Machine-learning estimates, not calculations

| Compound | Theory | Work of separation [J/m2] |
|---|---|---|
| P-6m2 InSe(0001) on P42/nmc HfO2(101) | estimated r²SCAN+rVV10 | 0.3 |
| P42/mnm MgF2(100) on Pnma BaI2(001) | estimated r²SCAN+rVV10 | 0.4 |
| ScAlO3(110) [Pnma] grown on Na2Te(111) [Fm-3m] | estimated r²SCAN+rVV10 | 1 |
| Cs(100) [Im-3m] grown on Mo2B(001) [I4/mcm] | estimated r²SCAN+rVV10 | 1.2 |
| TiW(111) [Fd-3m] [bcc (111)] grown on Mo(110) [Im-3m] | estimated r²SCAN+rVV10 | 4.8 |
| Na(110) [Im-3m] grown on Ti3Al(0001) [P6_3/mmc] | estimated r²SCAN+rVV10 | 1.3 |
| YZn(111) [Pm-3m] grown on YB2(10-11) [P6/mmm] | estimated r²SCAN+rVV10 | 2.5 |
| SrRuO3(100) [Pnma] grown on LaRh(010) [Cmcm] | estimated r²SCAN+rVV10 | 2.9 |